Estimated by a model fitted to DFT

alpha-Al2O3 (R-3c), K on Al's site next to La on Al's site by estimated hybrid DFT (HSE06) => binding energy (positive if they attract) (K_Al(-2) + La_Al(0) → K_Al–La_Al(-2)) 0.41 eV
tetragonal rutile SnO2, magnesium-fluorine pair (MgSn–FO) by ML-hybrid DFT (HSE06) => binding energy (positive if they attract) (Fermi level at the valence band's top) 0.46 eV
rhombohedral perovskite AlLaO3, vacancy-arsenic pair (VAl–AsAl) by surrogate hybrid DFT (HSE06) => binding energy (positive if they attract) (between neutral defects) 5.24 eV
CdTe, yttrium-fluorine pair (YCd–FTe) by ML-estimated hybrid DFT (HSE06) => binding energy (positive if they attract) (Fermi level at the conduction band's bottom) 0.88 eV
zinc-blende SiGe (F-43m), K on Ge's site next to P on Ge's site, an ordered alloy by surrogate hybrid DFT (HSE06) => binding energy (positive if they attract) (K_Ge(-3) + P_Ge(+1) → K_Ge–P_Ge(-2)) 1.15 eV
ceria (CeO2) (Fm-3m, cubic), oxygen-tellurium pair (O_{i}–Te_{O}) by estimated hybrid DFT (HSE06) => binding energy (positive if they attract) (between neutral defects) 0.68 eV
h-BN (P63/mmc), C on B's site next to Ca on B's site by surrogate hybrid DFT (HSE06) => binding energy (positive if they attract) (between neutral defects) 3.66 eV
zircon-type HfSiO4, yttrium-magnesium pair (YHf–MgHf) by surrogate hybrid DFT (HSE06) => binding energy (positive if they attract) (Mg_Hf(-2) + Y_Hf(-1) → Mg_Hf–Y_Hf(-3)) -0.6 eV
anatase (TiO2), zinc-phosphorus pair (ZnTi–PTi) by surrogate hybrid DFT (HSE06) => binding energy (positive if they attract) (P_Ti(+1) + Zn_Ti(+1) → P_Ti–Zn_Ti(+2)) 0.5 eV
ZnSe, fluorine-silver pair (FSe–AgZn) by surrogate hybrid DFT (HSE06) => binding energy (positive if they attract) (between neutral defects) 2.93 eV
InP, manganese-boron pair (MnIn–BIn) by ML-hybrid DFT (HSE06) => binding energy (positive if they attract) (B_In(0) + Mn_In(0) → B_In–Mn_In(0)) 0.02 eV
diamond cubic Si (Fd-3m), In on Si's site next to Pd on Si's site by ML-predicted hybrid DFT (HSE06) => binding energy (positive if they attract) (Fermi level at the valence band's top) 1.26 eV
cubic Sc2O3 (Ia-3), C on O's site next to La on Sc's site by ML-estimated hybrid DFT (HSE06) => binding energy (positive if they attract) (between neutral defects) 0.51 eV
monoclinic HfO2 (P21/c), La on Hf's site next to interstitial O by estimated hybrid DFT (HSE06) => binding energy (positive if they attract) (Fermi level at the host's own trapped hole's level) 0.62 eV
cubic Cu2O (Pn-3m, cubic), sodium-tin pair (Na_{i}–Sn_{Cu}) by estimated hybrid DFT (HSE06) => binding energy (positive if they attract) (Sn_Cu(0) + Na_i(+1) → Sn_Cu–Na_i(+1)) 0.07 eV
alpha-quartz SiO2, tin-bromine pair (SnSi–BrO) by ML-predicted hybrid DFT (HSE06) => binding energy (positive if they attract) (between neutral defects) 1.8 eV